According to ML-r2SCAN+rVV10, B2 Cu5 Rb1 S7 Sr1 (Pmma, #51) (T = 300 K) has an isotopically pure lattice thermal conductivity of 0.66 W/(m K). According to ML-r2SCAN meta-GGA, C4 Cd3 Fe7 (R-3m, #166) has a phonon-limited resistivity at 300 K of 51 μΩ cm. At the ML model of the study of adsorption in HSE06+D4 (starting from r2SCAN's structures) level, the (103) surface plane of C3 Ga1 Pa4 (I4mm, #107) shows an adsorption energy of CO by HSE06+D4 of -2.54 eV. According to ML-r2SCAN meta-GGA, Lu3Al on amorphous Al2O3 with 2 O/nm² between them (remark: a learned potential made the glass; this method failed a lab check) has an effective work function of 3.38 eV. According to ML-r2SCAN+rVV10 with HSE06 band edges, Pm-3m CoGa(110) on F-43m ZnS(110), fit 3 (remark: this method failed a lab check) has an electron barrier of 1.14 eV. At the ML-r2SCAN meta-GGA level, the (010) surface plane of Ba1 Pd2 Si1 (Cmcm, #63) shows a work function of 1.73 eV. According to ML-r2SCAN meta-GGA, the (201) surface of Sr2Si2AsSb3 (C2) (from the bulk band edges) has an ionization energy of 4.09 eV. According to ML-r2SCAN meta-GGA, Al1 Ge1 Mn1 (Amm2, #38) has a plasma frequency of 2.86 eV. According to an ML model of the study of adsorption in HSE06 (starting from r2SCAN's structures), the (0001) surface of Sm2Te3O12 (P-3m1) has an adsorption energy of OH by HSE06 of 2.01 eV. At the ML-HSE06 hybrid DFT level, the (110) surface plane of Br1 Cs1 (Pm-3m, #221) (from the bulk band edges) shows an ionization energy of 6.15 eV. According to ML-r2SCAN meta-GGA, amorphous Ta68Ti13B19 (remark: a learned potential made the glass; the modulus is about 15% above a fully relaxed glass's) has a Young's modulus of 170 GPa. At the ML-r2SCAN and r2SCAN+rVV10 level, Ge1 S2 (I41/acd, #142) shows a static dielectric constant of 6.9. At the ML-HSE06 + SOC level, a Ge/AlSb heterostructure, strained to InP (001) (remark: this method failed a lab check) shows a hole barrier from the first layer into the second of 0.32 eV. At the ML-r2SCAN meta-GGA level, the interchange of one Zr atom and one Lu atom in Lu2 O5 Zr1 (Imm2, #44) (charge: 0) shows an energy to exchange two nearby atoms of 0.01 eV. According to ML-HSE06 hybrid DFT, Sr2AlTaSi2O10 (P-1) (remark: without LO-TO splitting) has a highest zone-center phonon frequency of 1041 cm-1. According to ML-r2SCAN+rVV10, CuPd (110)/RuO2 (110) (remark: this method failed a lab check) has a work of separation of 1.89 J/m². At the ML-r2SCAN meta-GGA level, Ta1 Te4 Ti4 (I4/m, #87) shows a formation energy of -0.71 eV/atom. At the ML-r2SCAN+rVV10 level, amorphous Al0.45Si0.24Bi0.18B0.13O1.62 (remark: a learned potential made the glass) shows a Young's modulus of 78 GPa. At the ML-r2SCAN+rVV10 with HSE06 band edges level, a cubic TiN (100)/cubic RuTe2 (110) Schottky contact (remark: this method failed a lab check) shows an electron barrier of -0.21 eV. At the ML-HSE06 hybrid DFT level, the (010) surface plane of O15 Sb6 Se2 (Ccc2, #37) (from the bulk band edges) shows an ionization energy of 7.08 eV. At the ML-r2SCAN+U and HSE06 level, Co1 Ga2 O6 Pt1 (Pbam, #55) shows an electronic permittivity of 4.86. According to ML-HSE06 + SOC, In0.5Ga0.5As/Al0.875Ga0.125As0.25Sb0.75 on In0.49Ga0.51As(110) (remark: this method failed a lab check) has an electron barrier from the first layer into the second of 0.73 eV. At the ML-r2SCAN+rVV10 with HSE06 band edges level, tetragonal Cs2HgO2 (001)/orthorhombic FeSe2 (010) shows a valence offset (film less substrate) of 0.32 eV. According to ML-r2SCANh, Cl3 N1 Sc1 Y1 (P1, #1) has a static dielectric constant of 9.7.